compound, functional, remark, result
SrTi0.25Hf0.75O3/Pb0.5Ba0.5TiO3 on a (001) BaSnO3 substrate, an ML model of a dielectric-dependent hybrid with spin–orbit coupling, this method failed a lab check, conduction band offset (Ba0.5Pb0.5TiO3 relative to SrHf0.75Ti0.25O3) -1.19 eV
CaHf0.25Ti0.75O3/PbZr0.75Sn0.25O3 on BaSn0.75Ti0.25O3(001), an ML model of a dielectric-dependent hybrid with spin–orbit coupling, this method failed a lab check, conduction band offset (PbZr0.75Sn0.25O3 relative to CaHf0.25Ti0.75O3) 0.31 eV
β-Al0.25In0.5Ga1.25O3/β-Al1.25In0.5Ga0.25O3 on a (001) β-In0.25Ga1.75O3 substrate, an ML model of a dielectric-dependent hybrid with spin–orbit coupling, this method failed a lab check, conduction band offset (β-Al1.25In0.5Ga0.25O3 relative to β-Al0.25In0.5Ga1.25O3) 0.60 eV
PbSnO3/KTaO3 on a (001) Ba0.5Pb0.5TiO3 substrate, an ML model of a dielectric-dependent hybrid with spin–orbit coupling, this method failed a lab check, conduction band offset (KTaO3 relative to PbSnO3) 0.00 eV
BiSc0.25Al0.75O3/PbTi0.5Hf0.5O3 on a (001) BiAl0.75Sc0.25O3 substrate, an ML model of a dielectric-dependent hybrid with spin–orbit coupling, this method failed a lab check, conduction band offset (PbHf0.5Ti0.5O3 relative to BiAl0.75Sc0.25O3) 0.08 eV
β-AlGaO3/β-AlGa0.5In0.5O3 on a (010) β-Al0.75In0.25GaO3 substrate, an ML model of a dielectric-dependent hybrid with spin–orbit coupling, this method failed a lab check, conduction band offset (β-AlIn0.5Ga0.5O3 relative to β-AlGaO3) -1.07 eV
AgSbO3/Ba0.5Ca0.5Sn0.25Ge0.75O3 on a (001) AgNbO3 substrate, an ML model of a dielectric-dependent hybrid with spin–orbit coupling, this method failed a lab check, conduction band offset (Ba0.5Ca0.5Sn0.25Ge0.75O3 relative to AgSbO3) 1.05 eV
Pb0.5Ca0.5ZrO3/PbTi0.75Zr0.25O3 on a (001) Ba0.5Pb0.5Hf0.75Ti0.25O3 substrate, an ML model of a dielectric-dependent hybrid with spin–orbit coupling, this method failed a lab check, conduction band offset (PbZr0.25Ti0.75O3 relative to Ca0.5Pb0.5ZrO3) -1.97 eV
KTaO3/Sr0.5Pb0.5Hf0.5Ti0.5O3 on a (001) CaTiO3 substrate, an ML model of a dielectric-dependent hybrid with spin–orbit coupling, this method failed a lab check, conduction band offset (Sr0.5Pb0.5Hf0.5Ti0.5O3 relative to KTaO3) 0.74 eV
PbZrO3/K0.5Na0.5NbO3 on KTa0.75Nb0.25O3(001), an ML model of a dielectric-dependent hybrid with spin–orbit coupling, this method failed a lab check, conduction band offset (K0.5Na0.5NbO3 relative to PbZrO3) -0.95 eV
Sr0.5Ba0.5ZrO3/PbHfO3 on a (001) PbSnO3 substrate, an ML model of a dielectric-dependent hybrid with spin–orbit coupling, this method failed a lab check, conduction band offset (PbHfO3 relative to Ba0.5Sr0.5ZrO3) -0.90 eV
SrHfO3/Bi0.5La0.5InO3 on a (001) LaInO3 substrate, an ML model of a dielectric-dependent hybrid with spin–orbit coupling, this method failed a lab check, conduction band offset (La0.5Bi0.5InO3 relative to SrHfO3) -1.32 eV